ML-r2SCAN+U gives the lithium thallium molybdenum chloride LiTl2MoCl6 in Fm-3m a mean electron effective mass of 0.89 m_e.
ML-r2SCAN+rVV10 gives Al4ZnGe3Se12 in P4_2/mcm a mean electron effective mass of 0.60 m_e.
ML-r2SCAN+rVV10 predicts that C30H22Co2N4O10 in P-1 has a mean electron effective mass of 6.2 m_e.
ML-r2SCAN+rVV10 predicts that Sr2SnHg2GeSe8 in P1 has a mean electron effective mass of 0.41 m_e.
ML-r2SCAN+rVV10 gives C10H18Br2O7 in Pc a mean electron effective mass of 9.7 m_e.
ML-DFT-r2SCAN predicts that the copper gallium indium selenide Cu2GaInSe4 in I-42m has a mean electron effective mass of 0.071 m_e.
ML-r2SCAN+U+rVV10 gives VI2Br in Amm2 a mean electron effective mass of 6.7 m_e.
ML-DFT-r2SCAN predicts that Tl5AsO5 in Cmc2_1 has a mean electron effective mass of 0.57 m_e.
ML-DFT-r2SCAN predicts that KBaScPoO6 in R-3m has a mean electron effective mass of 0.52 m_e.
ML-HSE06 with spin–orbit coupling predicts that CeZn3As2Te2 in P-4m2 has a mean electron effective mass of 12.6 m_e.
ML-r2SCAN+rVV10 predicts that Hg2GePdS6 in P-1 has a mean electron effective mass of 0.59 m_e.
ML-r2SCAN+U predicts that Ca3SiO5 in I4/mcm has a mean electron effective mass of 0.54 m_e.
ML-r2SCAN+rVV10 gives ScMn9Tl12Cl33 in I4/mmm a mean electron effective mass of 2.17 m_e.
ML-DFT-r2SCAN gives KInAs2O7 in P21/m a mean electron effective mass of 0.45 m_e.
ML-r2SCAN+rVV10 gives the sodium bismuth titanium oxide NaBiTiO4 in P2/c a mean electron effective mass of 1.32 m_e.
ML-r2SCAN+U+rVV10 predicts that the rubidium barium uranium bromide RbBaUBr6 in P-31c has a mean electron effective mass of 6.1 m_e.